Predictions of a model fitted to DFT for real and hypothetical materials (not first-principles results)

Calculations on rhombohedral TlAg2AlF6 [R-3, no. 148] with ML-r2SCAN yield an average electron effective mass of 0.76 m_e.
With ML-r2SCAN+rVV10, we obtain for orthorhombic Ga4Al2Te3Se3 [Cmc2_1, no. 36] a formation enthalpy of -0.56 eV per atom.
With ML-RPBE, we obtain for the (101) surface of Pm2Fe7Si5 [Pnma] an energy of adsorption of NH (GGA-RPBE) of -0.74 eV.
Calculations on amorphous Se35S35As30 with ML-HSE06 (remark: a learned potential made the glass) yield a predicted electronic band gap ignoring tail states of 2.42 eV.